# Estimates from a network trained on simulations for known or invented materials (not calculations)

Within ML-r2SCAN, La4O2S (#12) is found to have an opaque-surface solar absorptance α_sol of 48 %.
SmRu4Au4 (#142) was studied in ML-r2SCAN, where its opaque-surface solar absorptance α_sol equals 35 %.
Ba2SrCa3Y6S12 (#10) was studied in ML-r²SCAN+rVV10, where its opaque-surface solar absorptance α_sol equals 50 %.
Ti42GePt7Au29N (#6) was studied in ML-r2SCAN, where its opaque-surface solar absorptance α_sol equals 42 %.